| formula | space group | theory | elastic constant C13 [GPa] |
|---|---|---|---|
| tetragonal HfZr12In3 | P4/mmm | ML-r2SCAN meta-GGA | 75 |
| tetragonal Y7BiV8O32 | I-4 | ML-r2SCAN meta-GGA | 104 |